Predictions of a model fitted to DFT for known or invented materials.

hexagonal Hf$_9$W$_4$C in P6$_3$/mmc, no. 194
functional: ML-r2SCAN
absorption cross section per unit volume of a small sphere in water from 700 to 1350 nm: 4.10 μm²/μm³

orthorhombic Y$_2$Cu$_2$Ag in Cmmm, no. 65
functional: ML-r2SCAN
absorption cross section per unit volume of a small sphere in water from 700 to 1350 nm: 4.85 μm²/μm³

tetragonal BaCa$_2$Al in P4mm, no. 99
functional: ML-r2SCAN
absorption cross section per unit volume of a small sphere in water from 700 to 1350 nm: 6.44 μm²/μm³

Mg5Rh4Hf in P4/mmm
functional: ML-r2SCAN
absorption cross section per unit volume of a small sphere in water from 700 to 1350 nm: 4.59 μm²/μm³

orthorhombic Sc$_4$CS in Imma, no. 74
functional: ML-r2SCAN
absorption cross section per unit volume of a small sphere in water from 700 to 1350 nm: 8.56 μm²/μm³

YMn2Al4Ga2SiNi2 in P4/mmm, #123
functional: ML-r2SCAN
absorption cross section per unit volume of a small sphere in water from 700 to 1350 nm: 5.28 μm²/μm³

monoclinic RhPZn$_{11}$ in C2/m, no. 12
functional: ML-r2SCAN
absorption cross section per unit volume of a small sphere in water from 700 to 1350 nm: 3.62 μm²/μm³

tetragonal Ca$_3$Pu$_8$Mg$_2$Ti$_{10}$S$_{12}$ in I$\bar{4}$m2, no. 119
functional: ML-r2SCAN
absorption cross section per unit volume of a small sphere in water from 700 to 1350 nm: 5.83 μm²/μm³

Zn9Mo2P6Ru3 in P3m1
functional: ML-r2SCAN
absorption cross section per unit volume of a small sphere in water from 700 to 1350 nm: 3.91 μm²/μm³

orthorhombic Y$_3$Zn$_3$Si$_2$ in Cmcm, no. 63
functional: ML-r2SCAN
absorption cross section per unit volume of a small sphere in water from 700 to 1350 nm: 6.50 μm²/μm³

trigonal Sr$_3$Zn$_{12}$CdAu$_4$ in P$\bar{3}$m1, no. 164
functional: ML-r2SCAN
absorption cross section per unit volume of a small sphere in water from 700 to 1350 nm: 3.20 μm²/μm³

Ta4Fe5Al in P4/mmm
functional: ML-r2SCAN
absorption cross section per unit volume of a small sphere in water from 700 to 1350 nm: 4.27 μm²/μm³

tetragonal BaIr$_2$Si$_2$ in I4/mmm, no. 139
functional: ML-r2SCAN
absorption cross section per unit volume of a small sphere in water from 700 to 1350 nm: 6.59 μm²/μm³

orthorhombic Sc$_2$Nb$_2$AlRhO$_2$ in Pmma, no. 51
functional: ML-r2SCAN
absorption cross section per unit volume of a small sphere in water from 700 to 1350 nm: 4.78 μm²/μm³

hexagonal Y$_2$AuGa$_3$ in P6$_3$/mmc, no. 194
functional: ML-r2SCAN
absorption cross section per unit volume of a small sphere in water from 700 to 1350 nm: 4.40 μm²/μm³

monoclinic Ag$_2$InGa$_5$ in C2/m, no. 12
functional: ML-r2SCAN
absorption cross section per unit volume of a small sphere in water from 700 to 1350 nm: 1.67 μm²/μm³

orthorhombic YPd$_6$Ir$_5$ in Cmmm, no. 65
functional: ML-r2SCAN
absorption cross section per unit volume of a small sphere in water from 700 to 1350 nm: 2.64 μm²/μm³

monoclinic Ba$_2$AuRuCo$_6$ in P2$_1$/m, no. 11
functional: ML-r2SCAN
absorption cross section per unit volume of a small sphere in water from 700 to 1350 nm: 4.89 μm²/μm³

orthorhombic La$_5$Sb$_4$Te in Immm, no. 71
functional: ML-r2SCAN+rVV10
absorption cross section per unit volume of a small sphere in water from 700 to 1350 nm: 3.19 μm²/μm³

cubic Hf$_3$Al$_7$ in Im$\bar{3}$m, no. 229
functional: ML-r2SCAN
absorption cross section per unit volume of a small sphere in water from 700 to 1350 nm: 4.50 μm²/μm³

monoclinic La$_2$CoCu$_2$ in C2/m, no. 12
functional: ML-r2SCAN
absorption cross section per unit volume of a small sphere in water from 700 to 1350 nm: 4.75 μm²/μm³

tetragonal Ti$_2$WGe$_2$ in P4/mbm, no. 127
functional: ML-r2SCAN
absorption cross section per unit volume of a small sphere in water from 700 to 1350 nm: 5.11 μm²/μm³

ScNiIn2 in Cmcm
functional: ML-r2SCAN
absorption cross section per unit volume of a small sphere in water from 700 to 1350 nm: 5.01 μm²/μm³

orthorhombic Mg$_2$TiAu$_5$ in Pbam, no. 55
functional: ML-r2SCAN
absorption cross section per unit volume of a small sphere in water from 700 to 1350 nm: 4.05 μm²/μm³

orthorhombic Ba$_2$AgMg$_4$Zn$_3$ in Pmmn, no. 59
functional: ML-r2SCAN
absorption cross section per unit volume of a small sphere in water from 700 to 1350 nm: 4.30 μm²/μm³

tetragonal SrYThGa in P4/mmm, no. 123
functional: ML-r2SCAN
absorption cross section per unit volume of a small sphere in water from 700 to 1350 nm: 4.78 μm²/μm³

hexagonal ScCa$_5$ in P$\bar{6}$2m, no. 189
functional: ML-r2SCAN
absorption cross section per unit volume of a small sphere in water from 700 to 1350 nm: 6.99 μm²/μm³

orthorhombic Ti$_{14}$NbAl in Cmmm, no. 65
functional: ML-r2SCAN
absorption cross section per unit volume of a small sphere in water from 700 to 1350 nm: 4.47 μm²/μm³

orthorhombic Sr$_3$ScSn$_2$Bi$_2$ in Immm, no. 71
functional: ML-r2SCAN+rVV10
absorption cross section per unit volume of a small sphere in water from 700 to 1350 nm: 5.19 μm²/μm³

tetragonal Y$_4$Sc$_4$Sn$_5$ in I4mm, no. 107
functional: ML-r2SCAN
absorption cross section per unit volume of a small sphere in water from 700 to 1350 nm: 5.18 μm²/μm³

tetragonal Mn$_{12}$CrGa$_{14}$Ni$_2$W$_3$ in P4/nmm, no. 129
functional: ML-r2SCAN
absorption cross section per unit volume of a small sphere in water from 700 to 1350 nm: 4.26 μm²/μm³

orthorhombic BaAg$_5$Ga$_7$ in Imm2, no. 44
functional: ML-r2SCAN
absorption cross section per unit volume of a small sphere in water from 700 to 1350 nm: 2.78 μm²/μm³